Surrogate-model predictions for real and hypothetical materials:

Calculations on ScB<sub>2</sub>(10-11) (P6/mmm) on top of LaAlO<sub>3</sub>(11-20) (R-3c) with ML-r²SCAN+rVV10 (remark: this method failed a lab check) yield a work of separation of 1.82 J/m².

With ML-r²SCAN+rVV10, we obtain for P4/nmm SnO(001) on P42/mnm SnO2(101) (remark: this method failed a lab check) a work of separation of 0.93 J/m².

Calculations on WB<sub>2</sub>(0001) (P6<sub>3</sub>/mmc) on top of Cu<sub>3</sub>Ge(100) (Pmmn), fit 4 with ML-r²SCAN+rVV10 (remark: this method failed a lab check) yield a work of separation of 4.16 J/m².

With ML-r²SCAN+rVV10, we obtain for BaNb<sub>7</sub>O<sub>9</sub>(001) (P4/mmm) on top of Zn<sub>2</sub>SnO<sub>4</sub>(101) (Imma) [spinel (111)] (remark: this method failed a lab check) a work of separation of 1.71 J/m².

Calculations on Pm-3m FeCo(110) on Fm-3m Rh(110) with ML-r²SCAN+rVV10 (remark: this method failed a lab check) yield a work of separation of 4.76 J/m².

With ML-r²SCAN+rVV10, we obtain for Ir(100) (Fm-3m) on top of In(101) (I4/mmm) (remark: this method failed a lab check) a work of separation of 3.82 J/m².

Calculations on PbS(110) (Fm-3m) on top of MgF<sub>2</sub>(101) (P4<sub>2</sub>/mnm) with ML-r²SCAN+rVV10 (remark: this method failed a lab check) yield a work of separation of 0.37 J/m².

With ML-r²SCAN+rVV10, we obtain for Pd(100) (Fm-3m) on top of Y<sub>3</sub>Al<sub>5</sub>O<sub>12</sub>(110) (Ia-3d) (remark: this method failed a lab check) a work of separation of 1.67 J/m².

With ML-r²SCAN+rVV10, we obtain for Im-3m Mo(100) on I-42d AgGaTe2(101) (remark: this method failed a lab check) a work of separation of 2.56 J/m².

Calculations on KMgF<sub>3</sub>(100) (Pm-3m) on top of Na<sub>2</sub>Te(110) (Fm-3m) with ML-r²SCAN+rVV10 (remark: this method failed a lab check) yield a work of separation of 0.44 J/m².

Calculations on I4/mmm Rb2HgO2(001) on P42/nmc Zn3P2(100), fit 2 with ML-r²SCAN+rVV10 (remark: this method failed a lab check) yield a work of separation of 0.24 J/m².

Calculations on F-43m GaSb(110) on Fm-3m GeTe(100) with ML-r²SCAN+rVV10 (remark: this method failed a lab check) yield a work of separation of 0.55 J/m².

With ML-r²SCAN+rVV10, we obtain for CuS<sub>2</sub>(100) (Pa-3) on top of AlSb(111)A (F-43m), fit 2 (remark: this method failed a lab check) a work of separation of 1.18 J/m².

Calculations on Li(110) (Im-3m) on top of SrS(100) (Fm-3m) with ML-r²SCAN+rVV10 (remark: this method failed a lab check) yield a work of separation of 0.54 J/m².

With ML-r²SCAN+rVV10, we obtain for ZrSi<sub>2</sub>(010) (Cmcm) on top of LaSe(100) (Fm-3m) (remark: this method failed a lab check) a work of separation of 2.06 J/m².

With ML-r²SCAN+rVV10, we obtain for C2/c LaNbO4(110) on P63/mmc MoTe2(0001) (remark: this method failed a lab check) a work of separation of 0.42 J/m².